Formula  Space group  System  Method  Remark  (-/0) charge transition level above the VBM [eV]
SMgSeO4  I-4  S antisite on the Mg site (S_{Mg})  ML-DD-RSH-CAM  further charges may be stable  5.31
BaMg2P2  P-3m1  substitutional K impurity at the Ba site (K_{Ba})  ML-r2SCAN+rVV10 with HSE06 band edges  further charges may be stable  0.05
Ba2MgSi2O7  C2/c  K on Ba's site  ML-r2SCAN with HSE06 band edges  further charges may be stable  1.51
LiTaB2O6  Pmn21  substitutional Be impurity at the B site (Be_{B})  ML-DFT-HSE06  further charges may be stable  1.07
Si3N4  P31c  substitutional Rh impurity at the Si site (Rh_{Si})  ML-r2SCAN with HSE06 band edges  further charges may be stable  2.38
ScOCl  Pmmn  substitutional N impurity at the O site (N_{O})  ML-DFT-HSE06  further charges may be stable  1.83
Y2Mo3O12  Pba2  interstitial H (H_{i})  ML-DFT-HSE06  further charges may be stable  4.78
CdBeGe2As4  I-4  substitutional Te impurity at the As site (Te_{As})  ML-r2SCAN with HSE06 band edges  further charges may be stable  1.08
CdGa20P20S  P3  S vacancy (V_{S})  ML-DFT-HSE06  further charges may be stable  1.63
LaEuTaSbO8  P2/c  substitutional Mn impurity at the Eu site (Mn_{Eu})  ML-DFT-HSE06  further charges may be stable  1.96
ScTaO4  P1  Ta self-interstitial (Ta_{i})  ML-r2SCAN with HSE06 band edges  further charges may be stable  4.57
Ba4As2O  P1  O antisite on the As site (O_{As})  ML-DFT-HSE06  further charges may be stable  1.48
BeInGaSe4  I-4  Br on Se's site  ML-DFT-HSE06  further charges may be stable  2.19
ordered Ga0.5In0.5As  P-4m2  As vacancy (V_{As})  ML-DD-RSH-CAM  further charges may be stable  0.84
ZnSiAs2  I-42d  Li on Zn's site  ML-DFT-HSE06  further charges may be stable  0.03
La2O2(O2)  C2/m  substitutional S impurity at the O site (S_{O})  ML-DFT-HSE06  further charges may be stable  3.95
Be8BPO6N4  Cm  O vacancy (V_{O})  ML-DD-RSH-CAM  further charges may be stable  6.61
BaLi2SnSeS3  P1  Ba vacancy  ML-DFT-HSE06  further charges may be stable  0.83
Rb2MgSiO4  I-4  Mg vacancy (V_{Mg})  ML-DFT-HSE06  further charges may be stable  1.36
ordered Sc0.6Ga0.4N  P-43m  N antisite on the Sc site (N_{Sc})  ML-DFT-HSE06  further charges may be stable  1.97
K7Tm2Cu3Pd6Se8  Cmcm  K vacancy (V_{K})  ML-DFT-HSE06  further charges may be stable; 4f levels left out  0.07
SrZnSi2O6  C2/c  substitutional Li impurity at the Sr site (Li_{Sr})  ML-r2SCAN with HSE06 band edges  further charges may be stable  1.47
ZnWO4  P2/c  substitutional N impurity at the O site (N_{O})  ML-r2SCAN with HSE06 band edges  further charges may be stable  1.79
BaLa2Al4In2Te6  R-3m  Te antisite on the Ba site (Te_{Ba})  ML-r2SCAN with HSE06 band edges  further charges may be stable  0.47